These calculated values have been blurred a little, so none is exact.

Evaluating the segregation energy from the bulk for P substituting for Ge in plane 2 (site 1, 2 Ge and 2 Si neighbors) at the a-Ti0.50(Si,Ge)0.50/Si0.5Ge0.5 interface, sample 2 with approximate r²SCAN (VASP, relaxed, k points: 4) gives about -0.38 eV.
Next is the TaP(001)/Ge(111) interface (remark: this method failed a lab check: a barrier's change between two metals on one substrate), where approximate r²SCAN+rVV10 with HSE06 band edges puts the hole barrier at -0.1 eV.
The predicted metastable transition level above valence band (+2/+1) for an O self-interstitial in HfO2 (Pca21) (remark: the host may rearrange around O_i(+2)), using approximate PBE0, is 1.41 eV.
For the transition level above valence band (-1/-2) for C on O's site next to Y on Al's site in α-Al2O3 (R-3c) (remark: C_O–Y_Al(-2) has rearranged away from the named sites), the approximate PBE0 value is 5.32 eV.
When La2SiO5(100) grown on SrCl2(110) is treated with approximate r²SCAN+rVV10 with HSE06 band edges, the valence offset (film less substrate) is 0.52 eV.
Our approximate r2SCAN estimate of the segregation energy (from the interior of Si) for Al in place of Ge or Si at the interface of Si0.75Ge0.25 on Si(001) (0.84×10¹⁴ per cm²) (remark: the alloy is an ordered stand-in) is about -0.2 eV.
The migration barrier (in all three dimensions) for Ag migration by the interstitial mechanism in Si (Fd-3m, diamond-cubic, charge +1), according to approximate HSE06, is about 0.64 eV.
For substitutional Ge on the La site complexed with substitutional N on the O site in A-type La2O3 (remark: the host may rearrange around Ge_La–N_O(-2); some electrons of Ge_La–N_O(-4) may be the host's own), the transition level above valence band (-2/-4) at the approximate PBE0 level of theory is about 4.87 eV.
For a system consisting of Zn interstitial migration in ordered zincblende InGaAs2 (+2 charge state), the approximate HSE06 migration barrier (within the (0 0 1) plane) is 0.52 eV.
Within the approximate HSE06 approximation, the migration barrier (in all three dimensions) for N interstitial migration in zincblende BAs (+1 charge state) takes the value about 1.73 eV.
At the approximate r2SCAN level, the segregation energy (from the interior of In0.5Al0.5As) for the S-on-As substitutional defect at the interface of In0.5Al0.5As on (001)-oriented In0.5Ga0.5As (1.44×10¹⁴ per cm²) is -0.06 eV.
The approximate r2SCAN data give the segregation energy (from the interior of Al0.25Ga0.75N) for O in place of N at the interface of Al0.25Ga0.75N on GaN(0001) (0.95×10¹⁴ per cm²) as 0.02 eV.
